A machine-learned model estimated all of the following values to approximate the stated functional; they are not calculations or measurements. Some random noise has been added.

Property: relaxed work of adhesion; system: gold(001) deposited over 4.6e14 atoms/cm² of titanium on palladium silicide (0001) (remark: not checked against measurements); ML-predicted r2SCAN value: 2.4 J m⁻².
Question: For the gold(001)/diniobium carbide (01-12) interface after the addition of boron impurities at 4.3e14 cm⁻² (remark: this method has passed no lab check, and failed one on pairs that react), what is the separation energy per unit area (after relaxation, impurity kept on the side that minimizes the energy) in ML-predicted r2SCAN+rVV10? Answer: 3.5 J m⁻².
The relaxed work of separation obtained with ML-predicted r2SCAN for rhenium(0001) deposited over 9.0 atoms of carbon per square nanometre on Hf-terminated strontium hafnate (010) (remark: not checked against measurements) is 0.9 J m⁻².
Q: What is the ML-predicted r2SCAN relaxed separation energy per unit area for the titanium aluminide (101)/yttrium fluoride (010) junction incorporating a sheet density of 9.0e14 titanium atoms per cm² (remark: not checked against measurements)? A: about 0.93 J m⁻².
For the tungsten(110)/polar orthorhombic hafnia-type hafnium oxide (110) interface after the addition of 0.55 ML of chlorine (remark: not checked against measurements), the ML-predicted r2SCAN work of adhesion (energy per area to part the interface into relaxed surfaces, leaving the impurity where the energy is lower) is 0.2 J m⁻².
Turning to titanium nitride (001) on tantalum hemicarbide (01-12) with 7.4e14 atoms/cm² of chlorine where the two meet (remark: not checked against measurements), the ML-predicted r2SCAN separation energy per unit area (after relaxation, impurity kept on the side that minimizes the energy) amounts to about 0.3 J m⁻².
Our ML-predicted r2SCAN estimate of the interfacial work of separation for the copper(001)/calcium fluoride (111) boundary decorated with 5.2 atoms/nm² of boron (remark: not checked against measurements) is 0.1 J m⁻².
In the ML-predicted r2SCAN description of an overlayer of titanium aluminide (101) on polar orthorhombic hafnia-type zirconia(210) with hydrogen impurities at 7.8e14 cm⁻² at the buried interface (remark: not checked against measurements), the interfacial work of separation is 1.2 J m⁻².
The ML-predicted r2SCAN value of the work of separation for the silver(001)/tin dioxide (101) interface after the addition of 4.9e14 fluorine atoms per square centimetre (remark: not checked against measurements) is 1.4 J m⁻².
